Machine-learning estimates, not calculations

corundum (aluminum(III) oxide), S_O–Hᵢ center by ML-predicted DFT-HSE06 → binding energy of the complex (Fermi energy at mid-gap, positive if bound) 0.7 eV